Machine-learning estimates for real and hypothetical materials (not simulated directly):

ML-r²SCAN run on CaTi₂Pt₂ (I4/mmm, tetragonal) finished: ε_2 at 5 eV excluding the intraband (Drude) term = 11.7